Estimates for ideal, clean interfaces

estimated r2SCAN+rVV10 gives the B2 HoRh(100)/rhombohedral RbLaO2(10-14) interface (remark: this method failed a lab check: work of separation) an interfacial work of separation of 1.2 J m⁻². estimated r2SCAN+rVV10 predicts that Fm-3m Yb(110) on F-43m ScPtSb(110) (remark: this method failed a lab check: work of separation) has an interfacial work of separation of 2.1 J m⁻².